formula & method & remark & formation energy per atom [eV/atom] \\
\hline
germanium-selenium glass (61 at.% Ge and 39 at.% Se) & ML-r2SCAN+D3 & a learned potential made the glass & -0.06 \\